Task: estimate the ML-r2SCAN+U+rVV10 result for CaCoMg14O16 (#1).
Answer: bulk elastic modulus 166 GPa

Q: What does ML-r2SCAN with HSE06's shift give for non-crystalline gallium-tellurium-selenium (10 at.% Ga, 5 at.% Te and 85 at.% Se) (remark: a learned potential made the glass; this method failed a lab check)?
A: The estimated Tauc gap energy ET is 1.24 eV.

Q: What does ML-r2SCAN+rVV10 with HSE06 band edges give for the rhombohedral MgPdF6(0001)/rhombohedral CaMgC2O6(10-14) heterojunction?
A: The valence band offset (MgPdF6 relative to CaMgC2O6) is -2.21 eV.

Q: What does ML-r2SCAN with hybrid band edges give for amorphous Sr0.8Nb0.2O1.3 on top of Ga2AsSb (remark: a learned potential made the glass; this method failed a lab check)?
A: The conduction band discontinuity (Sr0.8Nb0.2O1.3 relative to Ga2AsSb) is 1.89 eV.

Task: estimate the ML-r2SCAN, quasi-harmonic to first order result for Y2ZrO3 (P-3m1).
Answer: average linear CTE at 300 K (r2SCAN) 8.3 ppm/K

Q: What does ML-HSE06+SOC give for the GaPSb (Sb fraction 0.625)/AlGaAs (Al fraction 0.0625) heterojunction, (110) orientation, at the in-plane lattice constant of Ge (remark: this method failed a lab check)?
A: The valence band offset (GaP0.375Sb0.625 relative to Al0.0625Ga0.9375As) is 0.71 eV.

Q: What does ML-r2SCAN+rVV10 give for Ba3InSb4Sc(2 1 0) surface (#31) (from the bulk band edges)?
A: The ionisation energy is 3.79 eV.

Q: What does ML-r2SCAN+rVV10 give for cementite-type Cr3C(001) on a cubic Cs2SnCl6(111) substrate (remark: this method failed a lab check)?
A: The W_sep is 1.82 J/m^2.